melt-quenched amorphous Si₂₅As₁₉Se₅₆ (at.%) by an ML model of a learned potential → mass density 3.37 g/cm^3
melt-quenched amorphous GaO₁.₀₉₁N₀.₂₇₃ by an ML model of a learned potential → mass density 4.37 g/cm^3
melt-quenched amorphous (SiO₂)₀.₉₃₆(Y₂O₃)₀.₀₆₄ by an ML model of a learned potential → mass density 2.49 g/cm^3
melt-quenched amorphous Ge₁₈Sb₁₅Te₆₇ (at.%) by an ML model of a learned potential → mass density 5.69 g/cm^3